Estimated by a model fitted to DFT

Formula & Method & Remark & Work of separation [J/m2] \\
\hline
P63/mmc Pt2Si3(0001) on R-3m Sb2Te3(0001) & ML-r²SCAN+rVV10 & this method failed a lab check: work of separation & 0.82 \\
Ta(110)/CaCO$_3$(10$\bar{1}$4) (calcite structure) & ML-r²SCAN+rVV10 & this method failed a lab check: a work of adhesion's change between two substrates & 1 \\
hexagonal LiPd(10$\bar{1}$0) on top of hexagonal CoSn(10$\bar{1}$0) & ML-r²SCAN+rVV10 & - & 2.95 \\
monoclinic ScTaO$_4$(010) on top of orthorhombic Ag$_2$BaSnS$_4$(001) & ML-r²SCAN+rVV10 & - & 0.6 \\
cubic PrPt$_2$(110) on top of cubic YZn(100) & ML-r²SCAN+rVV10 & - & 3.47 \\
hexagonal MoSe$_2$(0001) on top of trigonal HfSe$_2$(0001) & ML-r²SCAN+rVV10 & - & 0.29 \\
orthorhombic SrSnO$_3$(001) on top of orthorhombic AlTaO$_4$(010) & ML-r²SCAN+rVV10 & - & 1.48 \\
cubic CoSi$_2$(111) on top of cubic NaF(100) & ML-r²SCAN+rVV10 & this method failed a lab check: work of separation & 0.49 \\
trigonal Te(10$\bar{1}$0) on top of cubic SnTe(100) & ML-r²SCAN+rVV10 & - & 0.36 \\
Pna21 BiInO3(010) on P213 ZrOS(110) & ML-r²SCAN+rVV10 & - & 1.76 \\
Ca(111)/LaGaO$_3$(100) (orthorhombic perovskite structure) & ML-r²SCAN+rVV10 & this method failed a lab check: a work of adhesion's change between two substrates & 2.01 \\
P63/mmc Ti2AlN(0001) on P63mc CdSe(0001)B & ML-r²SCAN+rVV10 & this method failed a lab check: work of separation & 3.25 \\
Fm-3m Ag(100) on I4/mmm Ba3In2O6(001) & ML-r²SCAN+rVV10 & this method failed a lab check: work of separation & 0.8 \\
Os(0001)/TiC(110) (rock salt structure) & ML-r²SCAN+rVV10 & this method has passed no lab check, and failed one on pairs that react & 5.41 \\
hexagonal MoC(10$\bar{1}$1) on top of hexagonal WSe$_2$(0001) & ML-r²SCAN+rVV10 & this method failed a lab check: work of separation & 0.93 \\
orthorhombic Rh$_2$O$_3$(100) on top of cubic CeO$_2$(110) & ML-r²SCAN+rVV10 & - & 1.8 \\
orthorhombic WTe$_2$(001) on top of orthorhombic CaSO$_4$(001) & ML-r²SCAN+rVV10 & this method failed a lab check: work of separation & 0.23 \\
cubic Pd(100) on top of tetragonal PrOCl(001) & ML-r²SCAN+rVV10 & this method failed a lab check: work of separation & 0.75 \\
tetragonal PdHg(110) on top of hexagonal MgB$_2$(0001) & ML-r²SCAN+rVV10 & - & 2.54 \\
Ru(0001) on LiYF4(101) (scheelite structure) & ML-r²SCAN+rVV10 & this method failed a lab check: a work of adhesion's change between two substrates & 0.59 \\
Rh(001) on Ti-ended Ti2SC(0001) (211 MAX structure) & ML-r²SCAN+rVV10 & this method has passed no lab check, and failed one on pairs that react & 6.17 \\
cubic ErMg(110) on top of tetragonal Mo$_5$Si$_3$(101) & ML-r²SCAN+rVV10 & - & 3.18 \\
F-43m InAs(110) on F-43m AlSb(110) & ML-r²SCAN+rVV10 & - & 1.5 \\
Fm-3m ThGe(100) on Pnma MoO3(100) & ML-r²SCAN+rVV10 & this method failed a lab check: work of separation & 1.46 \\
trigonal Nd$_2$O$_2$Se(0001) on top of cubic KMgF$_3$(100) & ML-r²SCAN+rVV10 & - & 0.77 \\
Im-3m Nb(100) on P-3m1 Ni2In3(01-11) & ML-r²SCAN+rVV10 & - & 3.05 \\
tetragonal CuAl$_2$(211) on top of SnSe(010) (Cmcm) & ML-r²SCAN+rVV10 & this method failed a lab check: work of separation & 0.84 \\
orthorhombic CaBr$_2$(100) on top of cubic Na$_3$OCl(100) & ML-r²SCAN+rVV10 & - & 1.05 \\
cubic Pd$_3$Sn(100) on top of hexagonal LaCu$_2$(10$\bar{1}$1) & ML-r²SCAN+rVV10 & - & 3.31 \\
tetragonal AgAuF$_4$(110) on top of tetragonal MgSiAs$_2$(110) & ML-r²SCAN+rVV10 & - & 1.13 \\
hexagonal Ti(10$\bar{1}$1) on top of cubic MgO(100) & ML-r²SCAN+rVV10 & this method failed a lab check: work of separation & 1.59 \\
hexagonal Re(10$\bar{1}$0) on top of tetragonal InBi(001) & ML-r²SCAN+rVV10 & - & 2.35 \\